Surrogate-model predictions for real and hypothetical materials (not calculations):

ML-r2SCAN predicts that La$_3$NbCuTeO$_{10}$ in #14 (remark: without LO-TO splitting) has a highest-frequency Γ mode without LO–TO splitting of 734 cm-1.
ML-r²SCAN+U gives K$_4$Mg$_3$VF$_{12}$ in #229 a formation energy per atom of -3.5 eV atom⁻¹.
ML-r²SCAN+rVV10 predicts that Fm-3m KF(100) on Fd-3m Ge(111) (remark: this method failed a lab check) has a W$_{sep}$ of 0.3 J m-2.
ML-r2SCAN predicts that K$_2$Hf$_3$Si$_4$Bi$_2$O$_9$ in #187 has an estimated E$_g$ of 0.0 eV.